Machine-learning estimates, not calculations

[estimated HSE06] monoclinic HfO2, interstitial Cu next to interstitial N: stabilization energy of the pair in Cu_i(+2) + N_i(+1) → Cu_i–N_i(+3) = -0.03 eV
[ML-HSE06] 4H-SiC, Ga in place of one Si atom next to a N interstitial: association energy for Ga_Si(0) + N_i(+1) → Ga_Si–N_i(+1) = 1.15 eV
[surrogate HSE06] wurtzite GaN, F substituting for N next to Ta substituting for Ga: equilibrium binding energy at mid-gap = -1.46 eV
[estimated HSE06] silicon, first-neighbour pair formed by the Bi-on-Si substitution and Ag on the Si sublattice: binding energy at E_F = mid-gap = 0.62 eV
[estimated HSE06] monoclinic ZrO2, nearest-neighbour pair of the Y_Zr substitutional defect and Ni at an interstitial site: binding energy (positive if they attract) (Y_Zr(-1) + Ni_i(+2) → Y_Zr–Ni_i(+1)) = 0.6 eV
[estimated HSE06] alpha-Al2O3, Zr atom occupying an Al site beside Nb replacing an Al atom: complex binding energy for total charge -2 = 1.62 eV
[ML-HSE06] rock-salt MgO, nearest-neighbour configuration of As substituting for O and a single Ni interstitial: defect-pair binding energy for As_O(+1) + Ni_i(+2) → As_O–Ni_i(+3) = 0.16 eV
[ML-predicted HSE06] hexagonal La2O3, Be on La's site next to F on O's site: stabilization energy of the pair in Be_La(0) + F_O(+1) → Be_La–F_O(+1) = 0.39 eV
[ML-estimated HSE06] 2H-AlN, nearest-neighbor pair of a missing nitrogen atom and tungsten in place of one aluminum atom: energy lowering upon pairing, W_Al(0) + v_N(-1) → W_Al–v_N(-1) = 3.31 eV